Approximate values from a learned model.

amorphous Zr42Hf39Pd19 oxynitride with 50% N; ML-r2SCAN (remark: a learned potential made the glass); static dielectric constant 26.8
amorphous Si25Ge58Sn17; ML-r2SCAN (remark: a learned potential made the glass); static dielectric constant 24.6
amorphous P₂O₅-Al₂O₃-Nb₂O₅ (32 mol% Al₂O₃ and 28 mol% Nb₂O₅, balance P₂O₅); ML-r2SCAN (remark: a learned potential made the glass); static dielectric constant 7.8
amorphous S80P20 oxide; ML-r2SCAN (remark: a learned potential made the glass); static dielectric constant 5.91
amorphous Hf₀.₇₆Lu₀.₂₄OxNy (N/(N+O) = 0.3); ML-r2SCAN (remark: a learned potential made the glass); static dielectric constant 21.4
amorphous TiO₂-PbO-Bi₂O₃ (40 mol% PbO and 8.1 mol% Bi₂O₃, balance TiO₂); ML-r2SCAN (remark: a learned potential made the glass); static dielectric constant 26.5
amorphous Al₂O₃-Ta₂O₅-B₂O₃ (18 mol% Ta₂O₅ and 16 mol% B₂O₃, balance Al₂O₃); ML-r2SCAN (remark: a learned potential made the glass); static dielectric constant 9.3
amorphous Ti53Zr30Si17 oxide; ML-r2SCAN (remark: a learned potential made the glass); static dielectric constant 20.4
amorphous Te₀.₇₆Ti₀.₁₁Zr₀.₀₈Si₀.₀₅O₂; ML-r2SCAN (remark: a learned potential made the glass); static dielectric constant 21.1
amorphous SiO₂-La₂O₃-GeO₂ (22 mol% La₂O₃ and 7.3 mol% GeO₂, balance SiO₂); ML-r2SCAN (remark: a learned potential made the glass); static dielectric constant 10.8
amorphous Bi51Zr36Cu13 oxide; ML-r2SCAN (remark: a learned potential made the glass); static dielectric constant 24.3
amorphous CaO-Al₂O₃-SiO₂ (20.5 mol% SiO₂ and 13.6 mol% Al₂O₃, balance CaO); ML-r2SCAN (remark: a learned potential made the glass); static dielectric constant 10.5
amorphous Hf₀.₃Se₀.₁S₀.₆; ML-r2SCAN (remark: a learned potential made the glass); static dielectric constant 16.1
amorphous SnO₂-TiO₂-WO₃ (35 mol% TiO₂ and 23 mol% WO₃, balance SnO₂); ML-r2SCAN (remark: a learned potential made the glass); static dielectric constant 16.6
amorphous Si49Al47B4 oxynitride with 35% N; ML-r2SCAN (remark: a learned potential made the glass); static dielectric constant 7.46
amorphous Ge₄₂As₃₇Se₂₁; ML-r2SCAN (remark: a learned potential made the glass); static dielectric constant 20.2